Estimates, from a fitted model

# ML-estimated band gap [eV]; ML-estimated thermal conductivity [W/m·K]; ML-estimated incompressibility [gigapascals]
monoclinic CeNa2O8V2 [P21/c], 2.23 2.17 59
cubic CsZr0.9W1.1O6 [Fd-3m], 3.69 1.86 91
Be0.98TeCo0.02, 2.61 31.0 64
KSmTe2, 2.19 1.81 28.6
CdGeNa2S4, 2.93 1.52 33.9
AgCd3K2P3, 1.10 1.62 39.9
P6Sn2Sr5, 1.00 1.46 51
orthorhombic Al0.56Ga0.44P [Imm2], 2.38 27.6 88
Ca1.9Ba0.1PbO4, 2.80 2.70 118
B4H3LaO9, 6.67 2.64 62
Cs2SnBr4.57Cl1.43, 3.29 0.53 10.4
Al0.3In0.7As, 1.07 6.6 64
Gd2O12W3, 4.44 2.34 73
rhombohedral Ba3NdS6Y [R-3c], 2.69 0.90 54
Ga4SSe9Sn2Sr2, 2.02 0.59 37.3
As3LaMg3, 0.88 3.24 54
S3SbY, 1.62 1.18 41.0
PbS0.2Se0.8MoO5F2, 3.37 0.89 40.4
AgS7SiSm3, 2.55 0.89 71
Br6Cs2NaSc, 4.31 0.62 17.3
Ca12Ge17(B4O29)2, 5.46 2.44 116
Na2Zn1.96Hg0.04S3, 3.38 1.50 40.9
Ba2MgGa2O6, 4.80 2.41 98
GdInMg2Se5, 2.14 1.19 51
Gd6.98Er0.02LuO12, 5.51 4.36 139
Pr2MnBi6S13, 0.88 0.74 49.1
CsHg0.4Mg0.6SbSe3, 1.71 0.352 19.7
KSbTe3, 0.82 0.77 19.4
Mg2N2Zn, 2.06 7.2 108
CeInO3, 2.69 4.10 155
Ba2MoNiS6, 0.58 0.78 53
CuGd2MnO6, 1.30 2.66 162